diopside-type CaMgGe2O6 by ML-r²SCAN → static dielectric constant 9.1
a-HfO2/crystalline W3PtN4 interface, interfacial oxygen 7 nm⁻² by ML-r²SCAN (remark: a learned potential made the glass) → unrelaxed work of separation 3.68 J/m²
orthorhombic C13H13N5O (space group Imm2) by ML-r2SCAN+rVV10 → hole mass 7.2 m_e
monoclinic Sr2LaScO5 (space group C2/c) by ML-r²SCAN → electron effective mass 1.05 electron masses
orthorhombic MnPt2 (space group Pnma), interchange of one Mn atom and one Pt atom, charge: 0 by ML-r²SCAN → energy to exchange two nearby atoms 0.76 eV
tetragonal HfAu2 (114) surface (space group I41/amd) by ML-r²SCAN → surface energy 1.48 J/m²
Si(110) with a Zr3In overlayer by ML-r²SCAN → interface energy -0.44 J/m²
monoclinic BeAs2 (space group C2/c), C-on-As substitution (C_As) by ML-HSE06 (remark: further charges may be stable) → transition level above valence band (0/-1) 0.02 eV
Li2PdGe (space group R-3m), (0001) surface by ML-r²SCAN → work function 2.71 eV
orthorhombic MgAg2Zn10 (space group Fmmm) by ML-r²SCAN → formation energy -0.01 eV per atom
melt-quenched amorphous Ga7Si16Se26S51 (at.%) by ML-r2SCAN+D3 (remark: a learned potential made the glass) → formation energy -0.33 eV/atom
melt-quenched amorphous Ge0.72Sc0.28O1.13N0.49 by ML-r²SCAN (remark: a learned potential made the glass) → formation energy -1.95 eV/atom
hexagonal ErMgTl (11-24) surface (space group P63/mmc) by ML-r²SCAN → work function 3.73 eV
Ta (space group Fd-3m), dilute La solute by ML-r²SCAN → heat of solution from its element 3.10 eV
melt-quenched amorphous Bi2O3–TiO2 (77 mol% Bi2O3, 23 mol% TiO2) by ML-r²SCAN (remark: a learned potential made the glass) → static dielectric constant 27.2
trigonal Cs2Zr(PO4)2 (space group P-3) by ML-r²SCAN → hole mass 16.0 m_e
two-layer SnSb2Te4 slab by ML-r2SCAN+rVV10 (remark: this method failed a lab check) → work of separation 0.326 J/m²
SrIn2O4 (space group Pnma) by ML-r2SCAN+rVV10 → static dielectric constant 12.9
hexagonal Ru2SiAu (11-22) surface (space group P63/mmc) by ML-r²SCAN → surface energy 1.71 J/m²
orthorhombic perovskite DyCoO3 by ML-r²SCAN → bulk modulus 223 GPa
a-Al41Fe36Zr4B19 (at.%) by ML-r²SCAN (remark: a learned potential made the glass) → density 4.96 g/cm³
Sr2Mg2As2O (space group P63/mmc) by ML-r2SCAN+rVV10 → bulk modulus 61 GPa
cubic Rh7IrCr24 (space group Pm-3m) by ML-r²SCAN → estimated band gap 0.00 eV
PdTe(0001) (P63/mmc)/Ag3PS4(010) (Pmn21) stack by ML-r2SCAN+rVV10 with HSE06 band edges (remark: this method failed a lab check) → electron barrier 1.39 eV